Machine-learning estimates, not calculations

| Crystal | Method | Remark | Result |
|---|---|---|---|
| Fm-3m K$_2$Pt (110) covered by Pa-3 PdSb$_2$ (110) | estimated r²SCAN+rVV10 | this method failed a lab check: work of separation | interface separation energy 1.18 J m⁻² |
| P-62m CaP (10-10) covered by I-42m Zr$_3$GeO$_8$ (101) | estimated r²SCAN+rVV10 | - | interface separation energy 1.88 J m⁻² |
| P4/nmm BaZrN$_2$ (001) covered by P4mm PbTiO$_3$ (210) | estimated r²SCAN+rVV10 | - | interface separation energy 1.76 J m⁻² |
| P-3m1 Mg$_3$Sb$_2$ (0001) covered by P6$_3$/mmc Ti$_2$GaN (0001) | estimated r²SCAN+rVV10 | this method failed a lab check: work of separation | interface separation energy 2.81 J m⁻² |
| Cmcm TiSi$_2$ (021) covered by Fm-3m NbC (100) | estimated r²SCAN+rVV10 | - | interface separation energy 1.73 J m⁻² |
| InTaO$_4$ (−111) covered by Ce (001) | estimated r²SCAN+rVV10 | this method failed a lab check: a work of adhesion's change between two substrates | work of interfacial separation per unit area 2.87 J m⁻² |
| I4/mmm Nd$_2$O$_2$Te (103) covered by Imm2 Cu$_2$SnTe$_3$ (010) | estimated r²SCAN+rVV10 | this method failed a lab check: work of separation | interface separation energy 0.55 J m⁻² |
| Fm-3m Pt(111) on R-3c FeBO3(10-14) | estimated r²SCAN+rVV10 | this method failed a lab check: work of separation | interface separation energy 1.08 J m⁻² |
| Cmcm NiB (010) covered by Pm-3m ScAl$_3$ (100) | estimated r²SCAN+rVV10 | - | interface separation energy 3.64 J m⁻² |
| P-3m1 MgBe$_2$N$_2$ (10-11) covered by R-3m LiPb (11-20) | estimated r²SCAN+rVV10 | this method failed a lab check: work of separation | interface separation energy 0.47 J m⁻² |
| P2$_1$/m HfS$_3$ (001) covered by R-3c NdAlO$_3$ (01-12) | estimated r²SCAN+rVV10 | - | interface separation energy 0.69 J m⁻² |
| P-3m1 CaMg$_2$As$_2$ (0001) covered by Cmce Ga (100) | estimated r²SCAN+rVV10 | this method failed a lab check: work of separation | interface separation energy 1.01 J m⁻² |